{"formula": "Sr₃In₃As₄Au₆", "sg": "Cmcm", "xc": "ML-r²SCAN+rVV10", "interband ε2 (0.75 eV)": 25.0}
{"formula": "Mg3Sc2Zn2CoPt", "sg": "Imm2", "xc": "ML-r²SCAN", "interband ε2 (0.75 eV)": 53}
{"formula": "LaSc2Si3", "sg": "C2/m", "xc": "ML-r²SCAN", "interband ε2 (0.75 eV)": 38.5}
{"formula": "LaAuZr", "sg": "Pnma", "xc": "ML-r²SCAN", "interband ε2 (0.75 eV)": 50.8}
{"formula": "Li4Y5TiBi2S10", "sg": "I4/mmm", "xc": "ML-r²SCAN+rVV10", "interband ε2 (0.75 eV)": 8.0}
{"formula": "Sc₅BiS₄", "sg": "I4/mmm", "xc": "ML-r²SCAN+rVV10", "interband ε2 (0.75 eV)": 20.1}
{"formula": "Sc₃RuRh₂Ge₃", "sg": "Amm2", "xc": "ML-r²SCAN", "interband ε2 (0.75 eV)": 18.2}
{"formula": "BaIn₂Sn₂", "sg": "P4/nmm", "xc": "ML-r²SCAN", "interband ε2 (0.75 eV)": 20.9}
{"formula": "Pt₂MgIn", "sg": "P4/mmm", "xc": "ML-r²SCAN", "interband ε2 (0.75 eV)": 18.1}
{"formula": "La₂GaNi₂Rh", "sg": "Cmmm", "xc": "ML-r²SCAN", "interband ε2 (0.75 eV)": 43.5}
{"formula": "LiV2Pd2S6", "sg": "Fmm2", "xc": "ML-r²SCAN", "interband ε2 (0.75 eV)": 13.6}
{"formula": "BaPdMnS3", "sg": "P21/m", "xc": "ML-r²SCAN", "interband ε2 (0.75 eV)": 4.55}